Rough figures, taken from calculations and perturbed at random

{"compound": "wurtzite GaN", "system": "first-neighbour pair formed by the V_Ga defect and F on the N sublattice", "method": "approximate HSE06", "binding energy (positive if they attract) (F_N(+2) + v_Ga(0) → F_N–v_Ga(+2)) [eV]": 1.79}
{"compound": "BeO", "system": "B on interstitial sites in charge state +3, wurtzite", "method": "approximate r2SCAN", "remark": "r2SCAN's barrier changed by +0.32 eV from the smaller supercell to the larger, so it may not be converged in the cell's size", "migration barrier (in all three dimensions) [eV]": 1.79}
{"compound": "4H-SiC", "system": "Cl on C's site next to N on C's site", "method": "approximate HSE06", "pair binding energy at total charge -1 [eV]": 0.65}
{"compound": "monoclinic HfO2", "system": "Sr atom occupying a Hf site beside C replacing an O atom", "method": "approximate HSE06", "remark": "C_O–Sr_Hf(+4) may not be converged; the host may rearrange around C_O(+6); C_O(+6) may not be converged", "binding energy (positive if they attract) (C_O(+6) + Sr_Hf(-2) → C_O–Sr_Hf(+4)) [eV]": 3.87}
{"compound": "HfZrO4", "space_group": "Pc", "system": "nearest-neighbour configuration of the Y_Hf substitutional defect and substitutional Ga on the Hf site, an ordered alloy", "method": "approximate HSE06", "(-1/-2) level measured from the valence band maximum [eV]": 0.98}
{"compound": "bixbyite In2O3", "system": "vacancy-mediated Hf_In (V_In partner) [-2]", "method": "approximate r2SCAN", "kinetic barrier to long-range diffusion (in all three dimensions) [eV]": 3.23}
{"compound": "theta-Al2O3", "system": "hafnium replacing an aluminum atom paired with nitrogen on the oxygen site", "method": "approximate HSE06", "binding energy for Hf_Al(+1) + N_O(0) → Hf_Al–N_O(+1) [eV]": -0.36}
{"compound": "cubic Y2O3", "space_group": "Ia-3", "system": "N_O-V_O complex", "method": "approximate HSE06", "(0/-1) level measured from the valence band maximum [eV]": 4.93}
{"compound": "monoclinic ZrO2", "system": "oxygen vacancy beside substitutional aluminum on the zirconium sublattice", "method": "approximate HSE06", "binding energy (positive if they attract) (Al_Zr(-1) + v_O(+2) → Al_Zr–v_O(+1)) [eV]": 0.65}
{"compound": "Ag", "space_group": "Fm-3m", "system": "Cu_Ag bound to a nearest-neighbour Ag vacancy, fcc", "method": "approximate r2SCAN", "hopping barrier for long-range diffusion (in all three dimensions) [eV]": 0.36}
{"compound": "β-Ga2O3", "system": "Ca replacing a Ga atom paired with Ti in place of one Ga atom", "method": "approximate HSE06", "(+1/0) level measured from the valence band maximum [eV]": 0.56}
{"compound": "wurtzite AlN", "system": "nearest-neighbour configuration of Zn at a site normally held by Al and Zn at a site normally held by Al", "method": "approximate HSE06", "energy of the +1/0 transition below the conduction band bottom [eV]": 5.69}
{"compound": "InGaZnO4", "space_group": "P2/m", "system": "H interstitial directly beside substitutional W on the In site, an ordered alloy", "method": "approximate HSE06", "energy lowering upon pairing, W_In(+1) + H_i(+1) → W_In–H_i(+2) [eV]": 0.02}
{"compound": "ZnS", "space_group": "F-43m", "system": "migration of interstitial oxygen, zinc-blende, charge -2", "method": "approximate r2SCAN", "migration barrier (in all three dimensions) [eV]": 1.81}
{"compound": "α-quartz SiO2", "system": "V_Si defect next to Zr occupying one Si site", "method": "approximate HSE06", "remark": "a lower state of Zr_Si–v_Si(+1) may be missing; Zr_Si–v_Si can rearrange into a lower defect", "binding energy for E_F pinned at the valence band's top [eV]": 3.75}
{"compound": "rutile TiO2", "system": "Ga at a site normally held by Ti and one Ga atom in place of a host Ti atom side by side", "method": "approximate HSE06", "remark": "sensitive to the host's soft mode; Ga_Ti–Ga_Ti can rearrange into a lower defect", "transition level above valence band (0/-2) [eV]": 0.62}
{"compound": "MgO", "system": "interstitial Na in charge state +1, rock-salt", "method": "approximate r2SCAN", "diffusion barrier (in all three dimensions) [eV]": 0.82}
{"compound": "ZB InP", "system": "Cd on In's site next to Cd on In's site", "method": "approximate HSE06", "remark": "the host may rearrange around Cd_In–Cd_In(+1)", "binding energy (positive if they attract) (Fermi level at the valence band's top) [eV]": 0.05}
{"compound": "fluorite CaF2", "system": "La_Ca-F_i complex", "method": "approximate HSE06", "remark": "the host may rearrange around La_Ca–F_i(-2); the host may rearrange around La_Ca(-1)", "energy gain upon La_Ca(-1) + F_i(-1) → La_Ca–F_i(-2) [eV]": -0.27}
{"compound": "zinc-blende AlAs", "system": "Br in interstitial configuration in charge state -1", "method": "approximate r2SCAN", "hopping barrier for long-range diffusion (in all three dimensions) [eV]": 0.53}
{"compound": "diamond-cubic Ge", "space_group": "Fd-3m", "system": "single Al atom replacing Ge as a nearest neighbour of Al at a site normally held by Ge", "method": "approximate HSE06", "remark": "Al_Ge–Al_Ge(0) may not be converged", "CBM-referenced depth of ε(0/-1) [eV]": 0.53}
{"compound": "zinc-blende ZnSe", "system": "complex of Cl in place of one Se atom and In on the Zn site", "method": "approximate HSE06", "binding energy (Fermi level at the valence band's top) [eV]": -0.66}
{"compound": "diamond cubic Si", "system": "Ge on Si's site next to a vacancy of Si", "method": "approximate HSE06", "remark": "the host may rearrange around Ge_Si–v_Si(-2); the host may rearrange around v_Si(-2)", "binding energy of the complex formed via Ge_Si(0) + v_Si(-2) → Ge_Si–v_Si(-2) [eV]": -0.11}